Surrogate-model predictions

Q: What does ML-predicted r2SCAN+rVV10 give for a Li(110)/Ru2B3(10-10) stack?
A: The work of separation is 2.93 J/m².

Task: estimate the ML-predicted r2SCAN+rVV10 result for a body-centered cubic W(100)/CaMg2Sb2(0001) stack (remark: this method failed a lab check: work of separation).
Answer: work of separation 2.43 J/m²

Task: estimate the ML-predicted r2SCAN+rVV10 result for a Zr5Si3(0001)/NaErS2(0001) stack (remark: this method failed a lab check: work of separation).
Answer: work of separation 1.5 J/m²

Q: What does ML-predicted r2SCAN+rVV10 give for a Co2MnAl(100)/Cs(100) stack?
A: The work of separation is 1.05 J/m².

Task: estimate the ML-predicted r2SCAN+rVV10 result for I4/mcm V5Si3(110) on I4/mmm Ca4As2O(001) (remark: this method failed a lab check: work of separation).
Answer: work of separation 1.45 J/m²

Q: What does ML-predicted r2SCAN+rVV10 give for a NbRu(101)/Ge2ON2(110) stack (remark: this method failed a lab check: work of separation)?
A: The work of separation is 3.09 J/m².

Q: What does ML-predicted r2SCAN+rVV10 give for P-421c Pd4Se(001) on I4/mmm Ba2ZnN2(001) (remark: this method failed a lab check: work of separation)?
A: The work of separation is 1.79 J/m².

Task: estimate the ML-predicted r2SCAN+rVV10 result for a cubic ZrO2(110)/GaGeTe(0001) stack.
Answer: work of separation 0.46 J/m²